compound & symmetry & functional & electron-phonon resistivity at 300 K [μΩ·cm] \\
\hline
Pd₂NiY₇ & Cmc2₁, No. 36 & ML-r²SCAN & 204 \\
CaCuLa & P2/m & ML-r²SCAN & 77 \\
CrNb₄ThTe₃N₂ & I4/mmm, No. 139 & ML-r²SCAN & 72 \\
MgY₂Si₂ & P4/mbm, No. 127 & ML-r²SCAN & 32.1 \\
Ti₇Zr₈LaN₁₆ & I4₁/amd, No. 141 & ML-r²SCAN & 41.5 \\
Ba3Ge2N2 & P21/m & ML-r²SCAN & 64 \\
Mg₃₅ThB₇₂ & P6/mmm, No. 191 & ML-r²SCAN & 13.2 \\
Ta₃TiC₄ & Pm3̄m, No. 221 & ML-PBEsol + spin-orbit coupling & 14.6 \\
NiIP & F4̄3m, No. 216 & ML-PBEsol + spin-orbit coupling & 37.8 \\
Ir₄Mg₈B & Fd3̄m, No. 227 & ML-GGA-PBEsol & 42.9 \\
Au₅Fe₁₆Ga₃Ti₆Mg₂ & I4/mmm, No. 139 & ML-r²SCAN & 42.7 \\
SnTa₃ & Pm3̄n, No. 223 & ML-r²SCAN & 147 \\